Properties predicted by machine learning for real and hypothetical materials:

According to ML-DFT-r2SCAN, the Al(Zn) alloy at 550 K has a Gibbs free energy of grain boundary segregation of -0.16 eV.
At the ML-r2SCAN with HSE06 band edges level, a Tb/AlGaN2(10-10) Schottky contact (remark: this method failed a lab check; 4f levels left out) shows a φBn of 1.58 eV.
According to ML-DFT-r2SCAN, Ca1 K1 O4 P1 (P2_1/c) has a shear modulus of 27.3 GPa.
At the ML-r2SCAN+rVV10 level, a-Ga2O3-MgO-Y2O3 (38.6 mol% Ga2O3 and 18.9 mol% Y2O3, balance MgO) (remark: a learned potential made the glass) shows a Young's modulus (Y) of 112 GPa.